Formula	Space group	Theory	CBM effective mass [m0]
Bi<sub>4</sub>TeS<sub>5</sub>	P2<sub>1</sub>/m	ML-r²SCAN+rVV10	0.29
GeSb<sub>2</sub>S<sub>4</sub>	R-3m	ML-r²SCAN+rVV10	0.257
Ag3B6O10I	Pnma	ML-r2SCAN meta-GGA	0.63
NaEuPO4	Cmcm	ML-r2SCAN meta-GGA	0.48
YGa2H3O6	P3	ML-r2SCAN meta-GGA	0.42
NH<sub>4</sub>PbBr<sub>3</sub>	P-1	ML-r²SCAN+rVV10	0.48
ScSbTe<sub>3</sub>	R3m	ML-r²SCAN+rVV10	0.90
copper scandium oxide (CuSc<sub>3</sub>O<sub>5</sub>)	P2<sub>1</sub>/c	ML-r2SCAN meta-GGA	1.81
Al2 Bi1 Te4	P4/nnc, tetragonal	ML-HSE06 with spin-orbit coupling where it matters, over all directions	0.76
Rb2NpO2F4	C2/m	ML-r2SCAN meta-GGA	21.5
Mg<sub>8</sub>Cd<sub>8</sub>O<sub>15</sub>Se	P1	ML-r2SCAN meta-GGA	0.272
Sn<sub>2</sub>SiSe<sub>6</sub>	C2/c	ML-r²SCAN+rVV10	0.53
Li<sub>7</sub>Te<sub>2</sub>At<sub>3</sub>	I4/mmm	ML-r2SCAN meta-GGA	0.36
La2Bi2Se3S3	Pnma	ML-r2SCAN meta-GGA	0.66
WAs<sub>2</sub>Te<sub>2</sub>O<sub>10</sub>	Cc	ML-r²SCAN+rVV10	2.01
K2ZrP2S8	P-3	ML-r2SCAN meta-GGA	2.46
potassium thallium mercury bromide (KTlHg<sub>2</sub>Br<sub>6</sub>)	R-3	ML-r²SCAN+rVV10	0.72
Fr<sub>2</sub>K<sub>7</sub>Th<sub>2</sub>I<sub>12</sub>Br<sub>5</sub>	P312	ML-r²SCAN+rVV10	9.5
C<sub>15</sub>K<sub>14</sub>Br<sub>2</sub>OS	P-1	ML-r²SCAN+rVV10	1.47
RbAl(NH<sub>2</sub>)<sub>4</sub>	P3m1	ML-r²SCAN+rVV10	0.45
HfV(AsO<sub>4</sub>)<sub>2</sub>	C2/m	ML-r²SCAN+U	1.00
scandium indium phosphide (ScIn<sub>3</sub>P<sub>4</sub>)	P6<sub>3</sub>mc	ML-r²SCAN+rVV10	1.01
mercury yttrium neptunium telluride (Hg<sub>2</sub>YNpTe<sub>6</sub>)	P2<sub>1</sub>/c	ML-r2SCAN meta-GGA	1.91
radium barium gold antimonide (Ra<sub>2</sub>Ba<sub>3</sub>AuSb<sub>3</sub>)	P6<sub>3</sub>/mcm	ML-r2SCAN meta-GGA	0.41
AuGeF6	P-1	ML-r²SCAN+rVV10	24.6
barium rubidium zinc fluoride (BaRbZnF<sub>7</sub>)	P2<sub>1</sub>/c	ML-r2SCAN meta-GGA	19.4
Li4Ta3V3Sb2O16	Cm	ML-r²SCAN+U	2.41
cesium lutetium molybdenum oxide (CsLuMo<sub>2</sub>O<sub>8</sub>)	P-3m1	ML-r2SCAN meta-GGA	1.71
copper iron indium oxide (CuFeInO<sub>4</sub>)	P2/m	ML-r²SCAN+U	4.7
TiVWO6	P42nm	ML-r²SCAN+U	2.28
CaTi<sub>2</sub>O<sub>2</sub>(PO<sub>4</sub>)<sub>2</sub>	Amm2	ML-r2SCAN meta-GGA	4.1
TaCrFeAs2O10	Cmmm	ML-r2SCAN meta-GGA	3.5